Estimates, from a fitted model

Columns: ML-estimated tensile modulus [GPa]; ML-estimated thermal conductivity [W/(m K)]
C₂Se₅Si, 14.8 2.38
Si₀.₅₈Ge₀.₄₂, 144 63
Bi₂Cl₂O₃Zn, 73 1.25
As₂HfPd₄, 98 5.5
In₃Na₃Nb₂O₁₁, 145 2.57
Ti₂.₉₆Zr₀.₀₄SiC₂, 339 36.1
SrCu₀.₇Ag₀.₃Sb, 81 2.28
Ta2Ir21Au18, 213 25.5
Er0.5Sc0.5C0.97, 200 14.9
Ta2Nb4Co3B3C6, 387 20.0
Zr0.98Co0.02, 91 15.1
GeP₂Rb₂S₈, 24.7 0.97
Zr₂Fe₀.₇₈Ni₀.₂₂, 76 7.8
Hf₀.₃₈Ta₀.₅₃V₀.₀₉Si₀.₀₂C₀.₉₈, 473 15.2
BP₂V₅, 334 20.9
HfNO₄Ti₄, 272 8.1
Mo0.02Ti0.98C0.91, 460 39.0
Ba₀.₄₂Cu₄Ge₅.₉₈Sb₆.₀₂ (#204), 83 9.4
SrAg2.92Ge1.08, 68 18.5
In₄NTi₂V₃, 165 3.43
Zr₀.₀₄V₀.₉₆O, 230 9.3
BSTi₂, 270 31.1
Fe₄HoSb₁₂, 134 1.45
Nb₀.₆₈Cu₀.₃₂, 169 28.3
B₂PRe₅, 378 15.9
HfTiV, 87 14.4
Ta₀.₃Nb₀.₇Sb₂, 180 5.8
CMo₃Ni₃, 325 10.2
Ti₀.₆₁₉₅Zn₀.₂₆₅₅Cr₀.₁₁₂O₀.₀₀₁₈, 152 6.6
C₂Ho₂O₇, 140 2.23
CNb₂O, 317 29.1
C₄NbTaTiZr, 484 25.3